- CoCrV$_{3}$B$_{4}$ (#143), (02$\bar{2}$1) slab: ML-r²SCAN E$_{ads}$ of CO (r2SCAN) -2.39 eV
- Ni$_{4}$HfAs$_{4}$ (#6), (11$\bar{1}$) slab: ML-RPBE chlorine adsorption energy calculated with the RPBE functional -1.18 eV